Crystal & Symmetry & Theory & Remark & Result \\
\hline
ZrRu₃C & No. 221 & ML-r2SCAN & - & room-temperature resistivity 12 micro-ohm cm \\
C2/m As2Te3(201) on P4/mmm MnAl(001) & - & ML-r²SCAN+rVV10 & this method failed a lab check & ideal work of separation 2.1 J m⁻² \\